formula, symmetry, system, theory, E_form [eV]
Zr6Ti14Rh3Pb3, C2/m, "neutral Zr vacancy, Zr-rich", ML-r2SCAN, 2.3
Ag2PSe3, C2/m, "neutral Ag vacancy, Ag-rich", ML-r2SCAN, 0.4